Machine-learning estimates for known or invented materials (not first-principles results):

Within ML-r2SCAN+rVV10, amorphous La40As10Sb12Te38 (remark: a learned potential made the glass) is found to have a density of 6.03 g/cm³.

amorphous Zn73Fe27 oxide was studied in ML-r2SCAN+rVV10 (remark: a learned potential made the glass), where its density equals 5.42 g/cm³.

Within ML-r2SCAN+rVV10, amorphous Zr-doped Ta₂O₅ (9 cation % Zr) (remark: a learned potential made the glass) is found to have a density of 7.37 g/cm³.

tungsten-molybdenum-aluminum-boron amorphous alloy (38 at.% W, 32 at.% Mo, 18 at.% Al and 12 at.% B) was studied in ML-r²SCAN (remark: a learned potential made the glass), where its density equals 12.03 g/cm³.

Within ML-r2SCAN+rVV10, a-Si₂₂.₈Sr₉B₈.₂Y₃O₂₈.₅N₂₈.₅ (remark: a learned potential made the glass) is found to have a density of 3.28 g/cm³.

iron-chromium-phosphorus-carbon amorphous alloy (72 at.% Fe, 5 at.% Cr, 14 at.% P and 9 at.% C) was studied in ML-r²SCAN (remark: a learned potential made the glass), where its density equals 7.06 g/cm³.

amorphous Si86Ba14 oxynitride with 36% N was studied in ML-r2SCAN+rVV10 (remark: a learned potential made the glass), where its density equals 3.12 g/cm³.

Within ML-r2SCAN+rVV10, a-B₂₅.₇Ge₁₁.₆P₂.₈O₄₁.₉N₁₈ (remark: a learned potential made the glass) is found to have a density of 2.69 g/cm³.

Within ML-r2SCAN+rVV10, amorphous Si41Y36Zr23 oxide (remark: a learned potential made the glass) is found to have a density of 4.18 g/cm³.

Within ML-r²SCAN, amorphous Fe47Ni24P29 (remark: a learned potential made the glass) is found to have a density of 7.11 g/cm³.

amorphous Ge24In9Se58Te9 was studied in ML-r2SCAN+rVV10 (remark: a learned potential made the glass), where its density equals 4.64 g/cm³.

amorphous Zr57La13Au17Cu13 was studied in ML-r²SCAN (remark: a learned potential made the glass), where its density equals 8.30 g/cm³.

a-W-Si-O (cation ratio W:Si = 74:26) was studied in ML-r2SCAN+rVV10 (remark: a learned potential made the glass), where its density equals 4.69 g/cm³.

amorphous Hf65Nb18Si17 oxide was studied in ML-r2SCAN+rVV10 (remark: a learned potential made the glass), where its density equals 7.18 g/cm³.

Within ML-r²SCAN, iron-nickel-boron amorphous alloy (70 at.% Fe, 14 at.% Ni and 16 at.% B) (remark: a learned potential made the glass) is found to have a density of 7.58 g/cm³.

Within ML-r2SCAN+rVV10, amorphous Sn98N2 oxide (remark: a learned potential made the glass) is found to have a density of 6.52 g/cm³.